melt-quenched amorphous GeAlMgO$_{x}$ (Ge:Al:Mg = 59:25:16) was studied in ML-r2SCAN meta-GGA (remark: a learned potential made the glass), where its static dielectric constant ε$_{0}$ equals 8.2.
Within ML-r2SCAN meta-GGA, monoclinic O$_{8}$P$_{2}$PbPt [C2/m, No. 12] (temperature: 300) is found to have a direction-averaged phonon thermal conductivity of the isotopically pure crystal at 300 K from the Boltzmann transport equation with r2SCAN of 1.93 W m-1 K-1.